Estimates for ideal, clean interfaces

Task: estimate the ML-r2SCAN+rVV10 result for Cu$_2$O(111) (cuprite type) with a RuAl(110) overlayer (remark: this method failed a lab check: a work of adhesion's change between two substrates).
Answer: ideal work of separation (W$_{sep}$) 2.5 J m⁻²

Task: estimate the ML-r2SCAN+rVV10 result for cubic SrTiO$_3$(110)/cubic Rb$_2$Se(111).
Answer: separation work 0.3 J m⁻²

Task: estimate the ML-r2SCAN+rVV10 result for half-Heusler NbFeSb(110)/cubic CsBr(110).
Answer: separation work 0.8 J m⁻²

Q: What does ML-r2SCAN+rVV10 give for P63/mmc V2AlC(0001) on P6/mmm TaB2(10-11)?
A: The separation work is 4.6 J m⁻².

Task: estimate the ML-r2SCAN+rVV10 result for Pt3Sn(111) on GaPO4(01−12) (berlinite structure) (remark: this method failed a lab check: a work of adhesion's change between two substrates).
Answer: ideal work of separation (W$_{sep}$) 0.9 J m⁻²

Q: What does ML-r2SCAN+rVV10 give for monoclinic TaSb$_2$(001)/cubic TbHg(111)?
A: The separation work is 2.8 J m⁻².

Q: What does ML-r2SCAN+rVV10 give for hexagonal Ru(0001)/monoclinic Pd$_5$B$_2$(201)?
A: The separation work is 3.8 J m⁻².

Q: What does ML-r2SCAN+rVV10 give for hexagonal Mg(0001)/hexagonal Ti(10$\bar{1}$1)?
A: The separation work is 2.5 J m⁻².

Q: What does ML-r2SCAN+rVV10 give for orthorhombic Sr$_2$Ge(100)/ferroelectric orthorhombic HfO$_2$(100)?
A: The separation work is 0.9 J m⁻².

Q: What does ML-r2SCAN+rVV10 give for fcc Ag(111)/pyrochlore Ca$_2$Ta$_2$O$_7$(110) (remark: this method failed a lab check: work of separation)?
A: The separation work is 0.5 J m⁻².

Task: estimate the ML-r2SCAN+rVV10 result for cubic ZrMo$_2$(100)/hexagonal Ru(10$\bar{1}$0).
Answer: separation work 5.4 J m⁻²

Q: What does ML-r2SCAN+rVV10 give for P6/mmm ZrB2(10-11) on Fm-3m Al(111)?
A: The separation work is 2.7 J m⁻².

Q: What does ML-r2SCAN+rVV10 give for monoclinic Ni$_3$Sn$_4$(001)/tetragonal Cu$_2$S(101) (remark: this method failed a lab check: work of separation)?
A: The separation work is 1.2 J m⁻².

Q: What does ML-r2SCAN+rVV10 give for Pnma ZrPtGe(001) on R-3m NaErS2(10-14) (remark: this method failed a lab check: work of separation)?
A: The separation work is 1.1 J m⁻².

Task: estimate the ML-r2SCAN+rVV10 result for B2 VTc(100)/orthorhombic KAuO$_2$(001) (remark: this method failed a lab check: work of separation).
Answer: separation work 0.4 J m⁻²

Q: What does ML-r2SCAN+rVV10 give for bcc W(111)/antiperovskite Na$_3$OCl(100) (remark: this method failed a lab check: work of separation)?
A: The separation work is 2.5 J m⁻².

Task: estimate the ML-r2SCAN+rVV10 result for tetragonal TiGa$_3$(001)/trigonal BaSb$_2$O$_6$(10$\bar{1}$2) (remark: this method failed a lab check: work of separation).
Answer: separation work 2.2 J m⁻²

Task: estimate the ML-r2SCAN+rVV10 result for MAX-phase Ti$_2$AlN(0001)/rhombohedral RbLuO$_2$(10$\bar{1}$4) (remark: this method failed a lab check: work of separation).
Answer: separation work 1 J m⁻²

Task: estimate the ML-r2SCAN+rVV10 result for cubic Pd$_{16}$S$_7$(110)/bcc V(110).
Answer: separation work 4.6 J m⁻²

Task: estimate the ML-r2SCAN+rVV10 result for CrB-type TaB(010)/tetragonal SnF$_4$(001) (remark: this method failed a lab check: work of separation).
Answer: separation work 2.3 J m⁻²

Q: What does ML-r2SCAN+rVV10 give for P6/mmm CoSn(20-21) on Ibam Ti6Ge5(110)?
A: The separation work is 3.6 J m⁻².

Q: What does ML-r2SCAN+rVV10 give for tetragonal Pd$_4$Se(001)/monoclinic Sr$_2$B$_2$O$_5$(001) (remark: this method failed a lab check: work of separation)?
A: The separation work is 1.1 J m⁻².

Q: What does ML-r2SCAN+rVV10 give for R-3m PdCoO2(0001) on Fm-3m MnS(100) (remark: this method failed a lab check: work of separation)?
A: The separation work is 2.6 J m⁻².

Task: estimate the ML-r2SCAN+rVV10 result for P63/mmc Pt2Si3(0001) on Im-3m Fe(111).
Answer: separation work 4.7 J m⁻²

Task: estimate the ML-r2SCAN+rVV10 result for α-V$_3$S(110)/bcc K(110).
Answer: separation work 0.8 J m⁻²

Q: What does ML-r2SCAN+rVV10 give for orthorhombic CaAg(010)/C15 YPt$_2$(111)?
A: The separation work is 2.4 J m⁻².

Task: estimate the ML-r2SCAN+rVV10 result for cubic LaS(100)/orthorhombic PbZrO$_3$(001) (remark: this method failed a lab check: work of separation).
Answer: separation work 2.1 J m⁻²

Task: estimate the ML-r2SCAN+rVV10 result for fcc Rh(100)/C49 ZrSi$_2$(001).
Answer: separation work 4.8 J m⁻²

Task: estimate the ML-r2SCAN+rVV10 result for C-ended W$_2$C(110) (ζ-Fe2N type) with an Ir(111) overlayer (remark: this method has passed no lab check, and failed one on pairs that react).
Answer: ideal work of separation (W$_{sep}$) 3.8 J m⁻²

Q: What does ML-r2SCAN+rVV10 give for Fm-3m Pd(111) on Fm-3m LiH(100) (remark: this method failed a lab check: work of separation)?
A: The separation work is 1.7 J m⁻².

Q: What does ML-r2SCAN+rVV10 give for I4/mmm Hf3Te2(001) on Fm-3m HfN(100)?
A: The separation work is 1 J m⁻².

Task: estimate the ML-r2SCAN+rVV10 result for P6/mmm LaGa2(10-12) on P63/mmc GaS(0001) (remark: this method failed a lab check: work of separation).
Answer: separation work 0.7 J m⁻²